None of the values below was calculated or measured; each is a machine-learned estimate of what the named method would yield. Some random noise has been added.

The short answer is that the ML-HSE E<sub>b</sub> for neutral pair from neutral constituents (isolated defects minus complex) for a Co–Mn defect pair (Co<sub>Si</sub>–Mn<sub>Si</sub>) in zincblende SiGe (#216, alloy in an ordered configuration) is 0.5 eV.
Within the ML-r2SCAN+rVV10 approximation, the relaxed work of adhesion for the TiAl (101)-on-Hf-terminated SrHfO3 (101) interface carrying 13.6 atoms of Zr per square nanometre (remark: this method failed a lab check: a work of adhesion's change between two substrates) takes the value 2.1 J/m².
Turning to a single B3V defect in germanium after capturing an interstitial Fe atom, the ML-HSE capture energy (drop in energy on adding one neutral interstitial to the neutral cluster) amounts to 3.9 eV.
Next is N in an interstitial position next to a substitutional Mg dopant in diamond-cubic Ge (Fd-3m), where ML-HSE puts the pairing energy (> 0 is attractive) for neutral pair from neutral constituents at 1.44 eV.
The binding energy Eb (neutral pair from neutral constituents, energy released on pairing) for bromine at the oxygen position next to a ruthenium interstitial (Br_O–Ru_i) in θ-Al2O3, according to ML-HSE, is 0.00 eV.
The relaxed separation work that ML-r²SCAN assigns to the Au (001)/TaN-terminated Ta2N (10-11) boundary decorated with an amount of C equivalent to 0.59 ML (remark: not checked against measurements) is 1.1 J/m².
Applied to N occupying one Si site at the interface that Si (111) forms with Ta2AlC (MAX phase) (remark: an idealized interface), ML-r²SCAN gives the interface segregation energy (referenced to the dopant inside the semiconductor, negative if the best interface site attracts it) as -3.48 eV.
